ML estimates for possibly hypothetical materials (not first-principles results)

Crystal  Symmetry  Method  Hole mass [m_e]
RbO2(Ge2O4)·3H2O  P21/c, monoclinic  ML-r2SCAN+rVV10  21.5
HgTcReS8  P3, trigonal  ML-r2SCAN+rVV10  2.46
Ba3H5Br4NaO6  P-1  ML-r2SCAN+rVV10  5.3
SnAu2F8  P-1, triclinic  ML-r2SCAN+rVV10  10.4
VYNaBr6  P-31c, trigonal  ML-r2SCAN+U+rVV10  20.0
C10H20CuN2O4  P1  ML-r2SCAN+rVV10  19.5
NiAl2U7Mg7K7Cl50  C2/c, monoclinic  ML-r2SCAN+U+rVV10  45
Fe11VAlNa21O30  R3, rhombohedral  ML-r2SCAN+U  29.0